These calculated values have been blurred a little, so none is exact.

The table lists the approximate HSE06 hybrid DFT binding energy (positive if they attract) (between neutral defects) for the Y$_{Hf}$–Nb$_{Hf}$ complex in baddeleyite-type hafnium(IV) oxide as 3.4 eV.
In approximate r2SCAN meta-GGA, the energy relative to the main interface site (in place of Ga, in the interior of GaAs) associated with Ge in place of Ga or In at the interface of In0.25Ga0.75As on GaAs(001) (1.56×10¹⁴ per cm²) is about 0.03 eV.
Going by approximate r2SCAN meta-GGA, the shift of the band offsets (Al0.5Ga0.5As less GaAs) for Fe in place of Al or Ga at the interface of Al0.5Ga0.5As on GaAs(001) (1.56×10¹⁴ per cm²) should be 0.0 eV.
The predicted binding energy (positive if they attract) (between neutral defects) for Fe on Ga's site next to interstitial Be in wurtzite GaN (P63mc), using approximate HSE06 hybrid DFT, is about 2.41 eV.
The predicted energy relative to the main interface site (as an interstitial, in the interior of GaN) for Cu as an interstitial at the interface of AlN on GaN(0001) (2.85×10¹⁴ per cm²), using approximate r2SCAN meta-GGA, is -0.27 eV.
The value we adopt for the approximate r2SCAN+rVV10 with HSE06 band edges hole barrier from the lower sheet into the upper of CaI2 on MoTeSe (remark: this method failed a lab check: barrier for holes) is 1.34 eV.
Based on approximate HSE06 hybrid DFT, the metastable transition level below conduction band (-1/-2) for the Sn$_{C}$–Sn$_{C}$ complex in cubic diamond (carbon) (remark: Sn_C–Sn_C(-2) may not be converged) is estimated at about 1.4 eV.
Property: hole barrier from the first layer into the second; system: β-Al0.75Ga1.25O3/β-Al0.25In0.25Ga1.5O3 on β-Al0.75Ga1.25O3(010) (remark: this method failed a lab check: barrier for holes); approximate dielectric-dependent hybrid+SOC value: about -0.1 eV.
With exchange and correlation described by approximate HSE06 hybrid DFT, the metastable transition level above valence band (+2/+1) for the H$_{i}$–N$_{O}$ complex in θ-aluminum(III) oxide is 0.84 eV.
Approximate r2SCAN meta-GGA predicts the binding energy (positive if they attract) (N_O(0) + Si_Ga(+1) → N_O–Si_Ga(+1)) for the Si$_{Ga}$–N$_{O}$ complex in beta-gallium sesquioxide (C2/m, no. 12) to be 0.54 eV.
The approximate r2SCAN meta-GGA value of the transition level above valence band (+1/0) for the point defect Si$_{C}$ in 4H-carborundum is 0.05 eV.
Here the segregation energy at the deepest site for the Ag host with Cl solute at T = 900 K is given by approximate r2SCAN meta-GGA as about -0.56 eV.
[approximate r2SCAN meta-GGA] The upper bound on the migration barrier (in all three dimensions) for Cl$_{i}$ diffusion in anatase titanium(IV) oxide (charge state -1) is about 0.8 eV.
When the Si/Si$_{0.75}$Ge$_{0.25}$(001) heterostructure with Zn replacing an interfacial Ge or Si atom (1.66·10¹⁴ at./cm²) (remark: the alloy is an ordered stand-in) is treated with approximate HSE06 hybrid DFT, the energy relative to the main interface site (in place of Si, in the interior of Si) is 0.4 eV.
The approximate r2SCAN+rVV10 value of the work of separation for the Cu$_{3}$Au(111)–NbB(010) interface is 3.9 J/m².
Going by approximate HSE06+SOC, the electron barrier from the first layer into the second for Al0.75Ga0.25As0.875P0.125/GaAs on GaAs(110) should be -0.30 eV.
What does approximate r2SCAN+rVV10 give for the work of separation of F-43m ScPtSb(110) on R-3m RbDyS2(10-14)? about 0.66 J/m².
